Estimates, from a fitted model

Columns: ML-estimated Debye temperature [kelvins]; ML-estimated melting point [kelvin]; ML-estimated indentation hardness [GPa]; ML-estimated highest phonon frequency [THz]
Dy0.44Er0.56Se12: 169 681 1.0 8.70
SPd3Sb: 194 1133 2.6 9.22
Nb6NiAu: 309 1829 6.9 8.13
Cr17Co17Cu8Sb8Pd33W17: 314 1414 4.0 8.24
TiNi2B: 508 1697 14 17.4
LiCd2Ru: 255 1059 1.9 9.32
Ti3Al0.66Ga0.34: 468 1745 6.6 9.92
Rb3Sb5: 139 830 1.2 5.84
VOs2: 387 2448 8 7.64
CoAuGe: 256 1035 3.1 8.19
La2Zn3Fe6O15: 482 1682 8 20.8
SrSnMoAs2: 214 1353 3.7 8.23
V2O: 583 2112 9 15.9
Mo2.26Ge2.74Si3: 584 1750 9 12.3
CuRuVGe: 300 1547 5.6 7.85
BaPtSn1.2Ge1.8: 252 1366 3.1 6.11
Ga8Ir11: 277 1588 8 8.27
TbTi2: 242 1553 2.0 6.64
Ca0.92Pd4As7.33Sn4.67: 244 1005 4.9 7.15
SrSnBi3: 123 720 1.3 3.69
VSn2S2: 249 1181 2.2 10.8
AsOs2: 330 2043 9 8.31
Ti0.48Re0.52: 344 2573 5.5 7.65
Al1.01Co0.495Ni0.1436Fe0.3514 (Pm-3m): 591 1609 6.6 12.0
Cd0.06Fe0.94Se0.963: 202 1221 2.0 8.34
Fe2Te4O: 219 989 2.6 13.1
Al2CuS4: 375 1358 3.6 13.5
CdBr: 138 699 0.41 5.51
MoNi2Sn: 248 1515 4.1 6.52
Mg3Al2P4: 454 1674 5.0 13.0
YSn: 281 1866 2.6 5.17
Cr4AgBO14: 287 724 3.8 36.2